* amorphous Zn-doped Ta₂O₅ (15 cation % Zn): ML-r2SCAN with HSE06's shift (remark: a learned potential made the glass; this method failed a lab check) estimated Tauc gap 4.68 eV
* barium tetrafluorostannate (BaSnF4) (P4/nmm, No. 129), (101) slab, from the bulk band edges: ML-hybrid DFT (HSE06) IP 6.33 eV
* InGa7As8 (F-43m), interstitial N: an ML model of the study of a defect (r2SCAN, against HSE06's band edges) (remark: further charges may be stable) energy of formation of the defect with the Fermi energy at the gap centre, in the growth limit that favours it 3.67 eV
* Ag6Fe3(PO4)4 (I-43d, No. 220): ML-r2SCAN+U (remark: without LO-TO splitting) highest phonon wavenumber at q = 0 (without LO–TO splitting) 1073 cm^-1